Values estimated by a neural network for known or invented materials

Calculations on monolayer Bi2Te3 on Pd(110) with ML-r2SCAN+rVV10 yield an unrelaxed W_sep of 2.61 J/m^2.
Calculations on Al3IrO (132) (space group Cmcm) with ML-r2SCAN meta-GGA yield a surface energy of 1.25 J/m^2.
With ML-r2SCAN+rVV10, we obtain for the cubic CoGa(110)/tetragonal BaAl2Te4(100) interface, coincidence cell 2 (remark: this method failed a lab check) a work of interfacial separation of 0.79 J/m^2.
With ML-r2SCAN meta-GGA, we obtain for CsRb2(OH)3 (0001) (space group P-3m1) an ionisation energy of 3.67 eV.
With ML-r2SCAN, quasi-harmonic to first order, we obtain for HfCuGe (space group Pnma) an α_V/3 at 300 K (r2SCAN) of 10.3 ×10⁻⁶ K⁻¹.
Calculations on Ni3Mg on amorphous ZrO2 with 2 O/nm² between them with ML-r2SCAN meta-GGA (remark: a learned potential made the glass) yield a rigid work of separation of 3.09 J/m^2.
With ML-r2SCAN meta-GGA, we obtain for amorphous Si0.78Y0.22O1.646N0.163 (remark: a learned potential made the glass) a predicted gap with tail states of 4.08 eV.
With ML-r2SCAN meta-GGA, we obtain for HfCu4Ni4Pt3 (space group R-3m) a predicted band-gap energy of 0.00 eV.
With ML-DD-RSH-CAM, we obtain for an aluminum-on-arsenic antisite defect in Li2AlBiAs2S (space group P-1) (remark: further charges may be stable) a (0/+1) level relative to the valence band maximum of 0.59 eV.
With ML-r2SCAN with HSE06's shift, we obtain for amorphous Ge15Te58Se27 (remark: a learned potential made the glass; this method failed a lab check) a predicted optical band gap E_g from the Tauc plot of 0.80 eV.
With ML-r2SCAN meta-GGA, we obtain for La2Al3RhSi4 (space group P-4m2) a predicted band-gap energy of 0.00 eV.
Calculations on La6Ga2CuAg3 (space group P312) with ML-r2SCAN+rVV10 yield a plasma energy ħω_p of 2.32 eV.
Calculations on Al12Hf35N25 (space group Amm2) with ML-r2SCAN meta-GGA yield a heat of formation of -1.45 eV/atom.
With ML-r2SCAN+rVV10, we obtain for Ga4Te3 (010) (space group Pnnm) an ionisation energy of 4.76 eV.
Calculations on LuScBiTe (space group Pmma) with ML-r2SCAN meta-GGA yield a predicted band-gap energy of 0.00 eV.
Calculations on Pt(111) on TiAl-ended Ti3AlN(001) (antiperovskite structure) with ML-r2SCAN+rVV10 (remark: this method failed a lab check) yield a work of separation (WoS) of 5.18 J/m^2.
With ML-r2SCAN+rVV10, we obtain for Sb(0001)/MgCO3(10−14) (remark: this method failed a lab check) a work of separation (WoS) of 0.24 J/m^2.
With ML-r2SCAN meta-GGA, we obtain for ScZr8Fe2 (space group C2/m) a plasma energy ħω_p of 2.10 eV.
Calculations on an oxygen-on-antimony antisite defect in TiNbSbO6 (space group P21/c) (at the allowed chemical potentials that minimize its formation energy) with ML-r2SCAN with HSE06 band edges (remark: further charges may be stable) yield a defect formation energy at mid-gap of 3.46 eV.
Calculations on a vanadium-on-silver antisite defect in AgNiVO4 (space group P4122) with ML-HSE06 hybrid DFT (remark: further charges may be stable) yield a (0/+1) level relative to the valence band maximum of 2.42 eV.
With ML-r2SCAN+U, we obtain for Li12MnO7 (20-3) (space group C2) (from the bulk band edges) an ionisation energy of 3.02 eV.
Calculations on monolayer Bi2Te3 on Ag(100) with ML-r2SCAN+rVV10 yield an unrelaxed W_sep of 0.82 J/m^2.
Calculations on Ca6Pd3Ru5Rh13 (space group Immm) with ML-r2SCAN meta-GGA yield a heat of formation of -0.21 eV/atom.
Calculations on a film of Ba3Hf on HfO2, with 4.5 O/nm² at the interface with ML-r2SCAN meta-GGA (remark: a learned potential made the glass) yield a rigid work of separation of 2.87 J/m^2.